Surrogate-model predictions for possibly hypothetical materials:

Calculations on KCo2Cr3S8 in C2/m with ML-DFT-r2SCAN (remark: without LO-TO splitting) yield a top zone-centre optical mode of 388 cm⁻¹.